Estimates for ideal, clean interfaces

{"formula": "P63/mmc C(0001) on Pm-3m TmIn3(100)", "xc": "estimated r²SCAN+rVV10", "work of separation W_sep [J m-2]": 0.84}
{"formula": "BeF₂(101̄0) covered by LaH₂(111)", "xc": "estimated r²SCAN+rVV10", "remark": "this method failed a lab check: work of separation", "work of separation W_sep [J m-2]": 0.86}
{"formula": "Hf₃AlN(001) covered by NiTe₂(0001)", "xc": "estimated r²SCAN+rVV10", "work of separation W_sep [J m-2]": 2.09}
{"formula": "Pd₃Te₂(110) covered by Au(110)", "xc": "estimated r²SCAN+rVV10", "work of separation W_sep [J m-2]": 1.9}
{"formula": "TaNi₃(100) covered by hexagonal Co(0001)", "xc": "estimated r²SCAN+rVV10", "work of separation W_sep [J m-2]": 4.56}
{"formula": "PtS(101) covered by Co₂Si(001)", "xc": "estimated r²SCAN+rVV10", "remark": "this method failed a lab check: work of separation", "work of separation W_sep [J m-2]": 2.22}
{"formula": "K₂HgO₂(110) covered by ZrGe(010)", "xc": "estimated r²SCAN+rVV10", "remark": "this method failed a lab check: work of separation", "work of separation W_sep [J m-2]": 1.92}
{"formula": "Zr(0001)–MgO(001) interface", "xc": "estimated r²SCAN+rVV10", "remark": "this method failed a lab check: a work of adhesion's change between two substrates", "work of separation W_sep [J m-2]": 1.31}
{"formula": "tetragonal BaTiO₃(100) covered by BaMg₂Sb₂(0001)", "xc": "estimated r²SCAN+rVV10", "work of separation W_sep [J m-2]": 1.37}
{"formula": "As₂Se₃(010) covered by Cu₂HgSiTe₄(110)", "xc": "estimated r²SCAN+rVV10", "work of separation W_sep [J m-2]": 0.33}
{"formula": "C2/m Ga2O3(100) on P212121 BaGeO3(001)", "xc": "estimated r²SCAN+rVV10", "work of separation W_sep [J m-2]": 1.09}
{"formula": "Ge₂ON₂(110) covered by LiGa(111)", "xc": "estimated r²SCAN+rVV10", "remark": "this method failed a lab check: work of separation", "work of separation W_sep [J m-2]": 2.32}
{"formula": "Ca₃AsN(100) covered by KAs(001)", "xc": "estimated r²SCAN+rVV10", "work of separation W_sep [J m-2]": 0.67}
{"formula": "TiAl(101)–CeO₂(110) interface", "xc": "estimated r²SCAN+rVV10", "remark": "this method failed a lab check: a work of adhesion's change between two substrates", "work of separation W_sep [J m-2]": 2.28}
{"formula": "NiSi(111) covered by TiO(201̄)", "xc": "estimated r²SCAN+rVV10", "work of separation W_sep [J m-2]": 2.74}
{"formula": "RbF(100) covered by V(100)", "xc": "estimated r²SCAN+rVV10", "remark": "this method failed a lab check: work of separation", "work of separation W_sep [J m-2]": 0.5}
{"formula": "TaN(101̄0) (P6̄m2) covered by Sb(0001)", "xc": "estimated r²SCAN+rVV10", "work of separation W_sep [J m-2]": 0.53}
{"formula": "Tl(0001)–Ca-terminated CaTiO₃(010) interface", "xc": "estimated r²SCAN+rVV10", "remark": "this method failed a lab check: a work of adhesion's change between two substrates", "work of separation W_sep [J m-2]": 0.48}
{"formula": "AgInSe₂(103) covered by ZrB₂(0001)", "xc": "estimated r²SCAN+rVV10", "remark": "this method failed a lab check: work of separation", "work of separation W_sep [J m-2]": 2.96}
{"formula": "Nb₆C₅(021) covered by In(001)", "xc": "estimated r²SCAN+rVV10", "work of separation W_sep [J m-2]": 1.98}
{"formula": "P-4m2 CdZnTe2(100) [zincblende (110)] on P4/nmm LaCuOSe(100)", "xc": "estimated r²SCAN+rVV10", "work of separation W_sep [J m-2]": 0.52}
{"formula": "MoSi₂(001) covered by Nb₅Si₃(100)", "xc": "estimated r²SCAN+rVV10", "work of separation W_sep [J m-2]": 3.96}
{"formula": "I-42d AgAlS2(101) on F-43m ZnSe(100)", "xc": "estimated r²SCAN+rVV10", "work of separation W_sep [J m-2]": 0.79}
{"formula": "Hf₅Si₃(0001) covered by Ta₂C(0001)", "xc": "estimated r²SCAN+rVV10", "work of separation W_sep [J m-2]": 4.81}